Rough figures, taken from calculations and perturbed at random.

For GaP/Al0.5625Ga0.4375As0.3125P0.6875 on GaAs0.1875P0.8125(001), approximate HSE06 with spin–orbit coupling gives the valence-band edge of the first layer above that of the second layer as about 0.25 eV.
Approximate r²SCAN | Zn3Cu in contact with silica (remark: a learned potential made the glass) | unrelaxed W_sep | about 0.35 J m-2
Going by approximate HSE, the substitutional impurity energy in the bulk of the silicon, referenced to the principal interfacial site for an interfacial Bi_Ge or Bi_Si defect in the Ge/Si(111) heterostructure (1.95×10¹⁴ per cm²) should be about 0.01 eV.
If you need the (−/+) charge transition level above the VBM for a Si substitutional on Al complexed with a Ga substitutional on Al in corundum (Al2O3), approximate PBE0 gives about 7.66 eV.
[approximate r²SCAN] The dopant energy at the interface relative to that in bulk In0.5Ga0.5P for germanium incorporated on aluminum, gallium or indium sites at the interface between In0.5Al0.5P and the In0.5Ga0.5P(001) substrate (1.55×10¹⁴ per cm²) is about -0.1 eV.
Within approximate HSE, the metastable (3−/2−) charge transition level below the CBM for P vacancy in zinc-blende GaP (F-43m) (remark: v_P(-3) can rearrange into a lower defect; v_P can rearrange into a lower defect; a lower state of v_P(-3) may be missing) comes to about 0.1 eV.
Within approximate r²SCAN, the lowest energy found at a separation of 4.94 Å relative to the nearest-neighbor pair (charge state -4) for C on O's site next to Sr on Zr's site in monoclinic ZrO2 (P21/c) comes to -0.7 eV.
The approximate r²SCAN result for the E_seg per defect of a (21-30) grain boundary in Ru with its tight atom taken out is about -2.54 eV.
Approximate r2SCAN+rVV10 unrelaxed work of adhesion for monolayer GeS on ZrC(100) (remark: the sheet didn't stay whole): 1.3 J m-2.
Modelling crystalline W3HfN4 in contact with hafnium oxide, interfacial oxygen 7 nm⁻² (remark: a learned potential made the glass) with approximate r²SCAN, one finds that the unrelaxed W_sep is about 4.17 J m-2.
[approximate r²SCAN] The change in the band offsets of AlN relative to GaN for Sb_N at the AlN/GaN(0001) interface (0.71×10¹⁴ per cm²) is -0.1 eV.
Approximate HSE predicts the (2−/−) charge transition level above the VBM for a substitutional S dopant complexed with a substitutional N dopant in C (Fd-3m) (remark: N_C–S_C(-1) has rearranged away from the named sites; N_C–S_C(-2) has rearranged away from the named sites; at or just beyond a band edge in HSE06) to be about 5.4 eV.
The (4−/3−) charge transition level above the VBM obtained with approximate HSE for the N vacancy complexed with a C substitutional on N in beta-Si3N4 (P63/m) (remark: C_N–v_N(-4) may not be converged; at or just beyond a band edge in HSE06) is about 6.0 eV.
